Surrogate-model predictions for possibly hypothetical materials (not calculations).

We ran ML-r2SCAN+U on Rb2NiSnF6 in C2/m (remark: without LO-TO splitting) and found that its top zone-centre optical mode is 466 1/cm.

We ran ML-HSEsol on MnSr2As2 in Cmc2_1 (remark: without LO-TO splitting) and found that its top zone-centre optical mode is 227 1/cm.

We ran ML-r2SCAN on RbK7Cs8As7N in P-1 (remark: without LO-TO splitting) and found that its top zone-centre optical mode is 410 1/cm.

When AgHg2InS4 in I-42m is calculated with ML-r2SCAN (remark: without LO-TO splitting), the top zone-centre optical mode is 304 1/cm.